AuAl2(111)/1L ZrSe2 junction by ML-r2SCAN+rVV10 => Wad (unrelaxed) 0.8 J m-2
YAcS2Se (P4mm) by ML-r2SCAN meta-GGA => estimated Eg 1.9 eV
amorphous Si0.96Zr0.04O1.217N0.522 by ML-r2SCAN+rVV10 (remark: a learned potential made the glass) => density ρ 2.6 g/cm3
K5Ca3In5Pb2Cl20 (P1) by ML-HSE06 hybrid DFT => estimated Eg 3.8 eV
MgMoN2(0001) (P63/mmc)/Ba2BiSbO6(11-20) (R-3) heterojunction by ML-r2SCAN+rVV10 with HSE06 band edges => barrier height for holes going from MgMoN2 to Ba2BiSbO6 2.3 eV
B impurity in Pd at T = 600 K by ML-r2SCAN meta-GGA => grain boundary segregation free energy -0.3 eV
Ni(111)/Nb-terminated NbB2(0001) (aluminium diboride structure) by ML-r2SCAN+rVV10 (remark: this method failed a lab check) => W_sep 5.4 J m-2
amorphous Ta42Si42Y16 oxynitride with 7% N by ML-r2SCAN meta-GGA (remark: a learned potential made the glass) => estimated bandgap with tail states 3.4 eV
GaVO4 (Cmcm), (110) surface, from the bulk band edges by ML-HSE06 hybrid DFT => ionization energy 10.5 eV
post-perovskite calcium iridate, (130) facet by ML-r2SCAN meta-GGA => energy of adsorption of CH3 (r²SCAN meta-GGA) 0.0 eV
amorphous Al24As27S49 by ML-r2SCAN+rVV10 (remark: a learned potential made the glass) => tensile modulus 32 GPa
BaSrZnAs2 (Cmc21) by ML-r2SCAN and r2SCAN+rVV10 => static k value 17
YAuAl (P-62m), (20-21) facet by ML-r2SCAN meta-GGA => surface energy σ 1.4 J m-2
Zr5S4 (I4/m), (110) surface by an ML model of the study of adsorption in HSE06 (starting from r2SCAN's structures) => HSE06 ΔE_ads(N) -1.6 eV
PbZrxTi1−xO3 (x = 0.25)/CaSnO3, strained to PbTiO3 (001) by an ML model of a dielectric-dependent hybrid+SOC (remark: this method failed a lab check) => barrier height for holes going from PbZr0.25Ti0.75O3 to CaSnO3 1.8 eV
Ba2CuO3 (Immm) by ML-PBEsol+U => ion-clamped dielectric constant 6.8
HfAu (Pm-3m), diffusion of interstitial hafnium, path: the easiest by ML-r2SCAN on a learned potential's paths => migration energy 0.4 eV
amorphous (Y2O3)0.242(SiO2)0.385(MgO)0.373 by ML-r2SCAN+rVV10 (remark: a learned potential made the glass) => energy of formation -3.4 eV per atom
Fd-3m HfMo2(111) on Cc Cu2GeSe3(010) by ML-r2SCAN+rVV10 (remark: this method failed a lab check) => W_sep 3.4 J m-2
Ba2ZrO4 (I4/mmm) by ML-r2SCAN meta-GGA => average linear thermal expansion coefficient at 300 K 10 10⁻⁶/K
CaTl2TiO6 (I4/mmm) by ML-r2SCAN meta-GGA => me* 0.3 m₀
LaCu2Al (P63/mmc), (10-12) facet by ML-r2SCAN meta-GGA => surface energy σ 1.2 J m-2
interface between Ti and ZnTe(001) by ML-r2SCAN meta-GGA => interfacial energy σ 0.1 J m-2
crystalline Zr3Mo electrode on a-ZrO2, with 7 interfacial O atoms per nm² by ML-r2SCAN meta-GGA (remark: a learned potential made the glass; this method failed a lab check) => effective workfunction Φ_eff 3.5 eV